Surrogate-model predictions

{"compound": "VN (001) (rock salt structure)/CoAl (110) interface", "method": "ML-estimated r²SCAN+rVV10", "remark": "this method has passed no lab check, and failed one on pairs that react", "work of separation [J/m²]": 1.98}
{"compound": "SiO2 (101) (P4_12_12) covered by HfIr3 (111)", "method": "ML-estimated r²SCAN+rVV10", "remark": "this method failed a lab check: work of separation", "work of separation [J/m²]": 2.8}
{"compound": "Pnma Co2Si(001) on Fm-3m LaSe(100)", "method": "ML-estimated r²SCAN+rVV10", "work of separation [J/m²]": 2.26}
{"compound": "P63mc ZnS(10-10) on P-3m1 Ge2Sb2Te5(0001)", "method": "ML-estimated r²SCAN+rVV10", "work of separation [J/m²]": 0.26}
{"compound": "PbTi3O7 (100) covered by Nb3Sn (110)", "method": "ML-estimated r²SCAN+rVV10", "remark": "this method failed a lab check: work of separation", "work of separation [J/m²]": 2.31}
{"compound": "TbNiSb (110) covered by PdSb2 (110)", "method": "ML-estimated r²SCAN+rVV10", "remark": "this method failed a lab check: work of separation", "work of separation [J/m²]": 1.94}
{"compound": "Y2O3 (110) (bixbyite structure)/CuZn (110) interface", "method": "ML-estimated r²SCAN+rVV10", "remark": "this method failed a lab check: a work of adhesion's change between two substrates", "work of separation [J/m²]": 1.07}
{"compound": "Co2AlSi2 (11-20) covered by Ca (100)", "method": "ML-estimated r²SCAN+rVV10", "work of separation [J/m²]": 2.16}
{"compound": "KNbO3 (100) covered by KMgF3 (100)", "method": "ML-estimated r²SCAN+rVV10", "work of separation [J/m²]": 0.84}
{"compound": "Ce(111) on ZnO(10−10) (wurtzite structure)", "method": "ML-estimated r²SCAN+rVV10", "remark": "this method failed a lab check: a work of adhesion's change between two substrates", "work of separation [J/m²]": 2.04}
{"compound": "B13C2 (01-12) covered by Ti3InN (111)", "method": "ML-estimated r²SCAN+rVV10", "work of separation [J/m²]": 4.87}
{"compound": "TiTe2 (0001) covered by MgCu2 (111)", "method": "ML-estimated r²SCAN+rVV10", "work of separation [J/m²]": 1.19}
{"compound": "InPO4 (011) covered by Ta3N5 (110)", "method": "ML-estimated r²SCAN+rVV10", "work of separation [J/m²]": 1.45}
{"compound": "YF3 (010) covered by TiO2 (110) (P4_2/mnm)", "method": "ML-estimated r²SCAN+rVV10", "work of separation [J/m²]": 0.85}
{"compound": "SiSe2 (010) covered by Ag3AsS3 (11-20)", "method": "ML-estimated r²SCAN+rVV10", "work of separation [J/m²]": 0.34}
{"compound": "CaMoO4 (112) covered by SrNiF6 (10-10)", "method": "ML-estimated r²SCAN+rVV10", "work of separation [J/m²]": 0.69}